Neural-network predictions for materials that may not exist (not simulated directly):

We ran ML-r2SCAN meta-GGA on Sc3Al3InRh (space group C2/m, monoclinic) and found that its mean interband ε2 from 800 to 2500 nm is 38.5.
When ZrPtRhAu (space group Pmmm, orthorhombic) is calculated with ML-r2SCAN meta-GGA, the mean interband ε2 from 800 to 2500 nm is 14.4.
When CaHg4F12 (space group I4/mmm) is calculated with ML-r2SCAN meta-GGA, the mean interband ε2 from 800 to 2500 nm is 1.7.
When PuAu4Ni5 (space group P4/mmm, tetragonal) is calculated with ML-r2SCAN meta-GGA, the mean interband ε2 from 800 to 2500 nm is 48.1.